Estimates, from a fitted model

compound | ML-estimated enthalpy of formation [eV per atom]
P12Sc, -0.29
NSe, 0.61
Cl2OSSb, -0.9
GeRuS4, -0.50
IrLi2, -0.22
Be13Pr2Zn2Zr, -0.21
YPd, -0.9
cubic Pt3Si (#225), -0.59
TbCd0.97Al0.03, -0.40
potassium metatitanate, -2.7
Bi2S1.96Te1.04, -0.27
Li6Nd, 0.01
Ba3Na3Ga2MoN7, -0.68
Te3Ti2, -0.9
Li3Mg2, -0.05
Br12ILiSe3, -0.38
CsLaTe2, -1.7
CdFe3Ga9Sm, -0.28
GaInSe4Sn, -0.60
Cl2IIn, -1.1
KRuCl4, -1.2
Ba0.46K0.54O2, -1.6
SbB2 (P6/mmm), 0.16
In0.2Cr1.8O3, -2.3
Au2O5SrZn, -1.3
Ti2Rh3, -0.76
monoclinic Al2F5 (#15), -3.7
CuO3Ti, -2.3
titanium monochloride, -1.3
Ag3PSe4, -0.17
cubic Au2In (#227), -0.16
PbS6, -0.13